A fitted model's guesses:

Task: estimate the ML-r2SCAN+rVV10 with HSE06 band edges result for Fm-3m Al(110) on Fm-3m PbS(100) (remark: this method failed a lab check).
Answer: n-type barrier height -0.28 eV

Task: estimate the ML-r2SCAN+rVV10 with HSE06 band edges result for AlB₂ (10-12) [P6/mmm] on top of GdGaO₃ (110) [Pnma] (remark: this method failed a lab check; 4f levels left out).
Answer: n-type barrier height 1.87 eV

Q: What does ML-r2SCAN+rVV10 with HSE06 band edges give for Fm-3m YH2(111) on Fd-3m ZnGa2O4(110) (remark: this method failed a lab check)?
A: The n-type barrier height is 0.36 eV.

Q: What does ML-r2SCAN+rVV10 with HSE06 band edges give for P-6m2 TaN(10-11) on I-42d CuAlS2(101) (remark: this method failed a lab check)?
A: The n-type barrier height is 1.46 eV.

Task: estimate the ML-r2SCAN+rVV10 with HSE06 band edges result for Mo (110) [Im-3m] on top of AlInN₂ (100) [Pmc2₁] [wurtzite (11-20)], coincidence cell 2 (remark: this method failed a lab check).
Answer: n-type barrier height 0.29 eV

Task: estimate the ML-r2SCAN+rVV10 with HSE06 band edges result for LiPb (10-11) [R-3m] on top of ZnGeAs₂ (100) [I-42d] (remark: this method failed a lab check).
Answer: n-type barrier height 0.55 eV

Q: What does ML-r2SCAN+rVV10 with HSE06 band edges give for NbSe₃ (001) [P2₁/m] on top of CdS (11-20) [P6₃mc] (remark: this method failed a lab check)?
A: The n-type barrier height is 0.65 eV.

Q: What does ML-r2SCAN+rVV10 with HSE06 band edges give for SrMg (100) [Pm-3m] on top of WO₃ (001) [P4/nmm] (remark: this method failed a lab check)?
A: The n-type barrier height is -0.98 eV.

Q: What does ML-r2SCAN+rVV10 with HSE06 band edges give for Cmcm Y3Ge4(001) on Pnma GaO2H(100) (remark: this method failed a lab check)?
A: The n-type barrier height is 0.43 eV.

Task: estimate the ML-r2SCAN+rVV10 with HSE06 band edges result for Cmcm TaB(010) on C2221 BaNb2O6(010) (remark: this method failed a lab check).
Answer: n-type barrier height 0.30 eV

Q: What does ML-r2SCAN+rVV10 with HSE06 band edges give for C2/m TaTe2(20-1) on I41/a SrMoO4(001), fit 2 (remark: this method failed a lab check)?
A: The n-type barrier height is 1.96 eV.

Q: What does ML-r2SCAN+rVV10 with HSE06 band edges give for Hf₃Si₂ (110) [P4/mbm] on top of SiO₂ (001) [P4₁2₁2] (remark: this method failed a lab check)?
A: The n-type barrier height is 2.69 eV.

Q: What does ML-r2SCAN+rVV10 with HSE06 band edges give for MoSi₂ (001) [I4/mmm] on top of KF (100) [Fm-3m], coincidence cell 2 (remark: this method failed a lab check)?
A: The n-type barrier height is 3.29 eV.

Q: What does ML-r2SCAN+rVV10 with HSE06 band edges give for Sb (0001) [R-3m] on top of CuNbO₃ (110) [C2/m] (remark: this method failed a lab check)?
A: The n-type barrier height is 0.29 eV.

Task: estimate the ML-r2SCAN+rVV10 with HSE06 band edges result for Au (111) [Fm-3m] on top of FeAs₂ (101) [Pnnm] (remark: this method failed a lab check).
Answer: n-type barrier height 0.76 eV

Q: What does ML-r2SCAN+rVV10 with HSE06 band edges give for Im-3m Ta(110) on P4/nmm BaHCl(001) (remark: this method failed a lab check)?
A: The n-type barrier height is 1.19 eV.

Task: estimate the ML-r2SCAN+rVV10 with HSE06 band edges result for P-3m1 Ta2C(01-11) on R-3m SrCN2(11-20), fit 3 (remark: this method failed a lab check).
Answer: n-type barrier height 1.55 eV

Q: What does ML-r2SCAN+rVV10 with HSE06 band edges give for Fm-3m Pb(111) on F-43m ZnS(110) (remark: this method failed a lab check)?
A: The n-type barrier height is 1.43 eV.

Task: estimate the ML-r2SCAN+rVV10 with HSE06 band edges result for YB₆ (110) [Pm-3m] on top of ZnRh₂O₄ (100) [Fd-3m] (remark: this method failed a lab check).
Answer: n-type barrier height 1.63 eV

Q: What does ML-r2SCAN+rVV10 with HSE06 band edges give for TiSi₂ (010) [Fddd] on top of La₄Ti₃O₁₂ (01-12) [R-3] (remark: this method failed a lab check)?
A: The n-type barrier height is 0.86 eV.

Task: estimate the ML-r2SCAN+rVV10 with HSE06 band edges result for Fm-3m Cu(110) on P42/mnm MnO2(100) (remark: this method failed a lab check).
Answer: n-type barrier height 0.34 eV

Task: estimate the ML-r2SCAN+rVV10 with HSE06 band edges result for NbP (001) [I4₁md] on top of Na₂Te (111) [Fm-3m] (remark: this method failed a lab check).
Answer: n-type barrier height -0.05 eV

Task: estimate the ML-r2SCAN+rVV10 with HSE06 band edges result for NiAl (110) [Pm-3m] on top of NaI (110) [Fm-3m] (remark: this method failed a lab check).
Answer: n-type barrier height 2.23 eV

Q: What does ML-r2SCAN+rVV10 with HSE06 band edges give for Au (100) [Fm-3m] on top of RuSe₂ (100) [Pa-3] (remark: this method failed a lab check)?
A: The n-type barrier height is 0.00 eV.

Task: estimate the ML-r2SCAN+rVV10 with HSE06 band edges result for Pnma IrSi(011) on Cmcm InVO4(011) (remark: this method failed a lab check).
Answer: n-type barrier height 1.18 eV

Task: estimate the ML-r2SCAN+rVV10 with HSE06 band edges result for Fm-3m Pt(111) on P-3m1 Ba5Nb4O15(0001) (remark: this method failed a lab check).
Answer: n-type barrier height 1.13 eV

Task: estimate the ML-r2SCAN+rVV10 with HSE06 band edges result for ZrRu (110) [Pm-3m] on top of LaOCl (001) [P4/nmm] (remark: this method failed a lab check).
Answer: n-type barrier height 1.27 eV

Task: estimate the ML-r2SCAN+rVV10 with HSE06 band edges result for ZrS (001) [P4/nmm] on top of YCuO₂ (10-10) [P6₃/mmc] (remark: this method failed a lab check).
Answer: n-type barrier height 1.23 eV

Task: estimate the ML-r2SCAN+rVV10 with HSE06 band edges result for Fm-3m Co2FeAl(110) on F-43m InP(110) (remark: this method failed a lab check).
Answer: n-type barrier height 0.06 eV

Q: What does ML-r2SCAN+rVV10 with HSE06 band edges give for P6422 TaSi2(10-11) on F-43m InAs(110) (remark: this method failed a lab check)?
A: The n-type barrier height is -0.43 eV.

Task: estimate the ML-r2SCAN+rVV10 with HSE06 band edges result for NiAs (10-11) [P6₃/mmc] on top of AlN (11-20) [P6₃mc] (remark: this method failed a lab check).
Answer: n-type barrier height 2.96 eV

Task: estimate the ML-r2SCAN+rVV10 with HSE06 band edges result for Ta₂C (01-11) [P-3m1] on top of SiO₂ (001) [P4₁2₁2] (remark: this method failed a lab check).
Answer: n-type barrier height 3.10 eV